silver cadmium indium sulfide AgCd₂InS₄ (space group No. 121), Pd_In defect, growth conditions most conducive to defect formation by ML-r2SCAN+rVV10 with HSE06 band edges (remark: further charges may be stable) => formation energy with Fermi level in mid gap 1.89 eV
RbSnPS₄ (space group No. 14), F_S defect, growth conditions most conducive to defect formation by ML-r2SCAN with HSE06 band edges (remark: further charges may be stable) => formation energy with Fermi level in mid gap 0.84 eV
indium gallium zinc oxide (space group No. 63), Li_Zn defect, growth conditions most conducive to defect formation by ML-r2SCAN with HSE06 band edges (remark: further charges may be stable) => formation energy with Fermi level in mid gap 1.14 eV
platinum vanadium oxide Pt₂VO₆ (space group No. 12), Mn_V defect by an ML model of the study of a defect (r2SCAN, against HSE06's band edges) (remark: further charges may be stable) => defect's formation energy in mid-gap, under the growth that favours it 0.33 eV